Crystal & Space group & Case & Functional & Remark & Result \\
\hline
Ti6GaAl5 & Cmmm & - & ML-r²SCAN & - & states at the Fermi level 0.651 per eV per atom \\
Li3SbO4 & Pmn21 & - & ML-r²SCAN & - & largest longitudinal d 15.6 pC/N \\
LaZnAl6 & #123 & - & ML-r²SCAN & - & reflectance (dip in reflectance) 63.0 % \\
Ca4Ir3H12 & #166 & - & ML-r²SCAN & - & elastic constant (C12) 50 GPa \\
LaOF(100) surface & #129 & - & ML-r²SCAN & - & tensile surface stress averaged over directions 0.81 N/m \\
IrAl3O6 & #146 & - & ML-r2SCAN+U & - & largest thickness coupling k2 0.38 % \\
a-Si0.25N0.47H0.28 (2.062 g/cc) & - & - & ML-r2SCAN with HSE06's shift & a learned potential made the glass; this method failed a lab check & refractive index at 633 nm 1.778 \\
Ta5Mo4Fe & #123 & - & ML-r²SCAN & - & resistivity times mean free path 10.4 ×10⁻¹⁶ Ω m² \\
La3Ni5Si & #74 & - & ML-r²SCAN & - & permittivity at 633 nm (ε1) -2.4 \\
CeMn4NiRh4 & #216 & - & ML-r²SCAN & - & magnetisation 1.228 T \\
Ga2SeO4 & P21/c & - & ML-r2SCAN+rVV10 & - & cohesive energy 4.46 eV/atom \\
CaLaCuSe3 & #62 & T/K = 300 & ML-r2SCAN+rVV10 & - & frequency below which heat is carried (90%) 109 cm-1 \\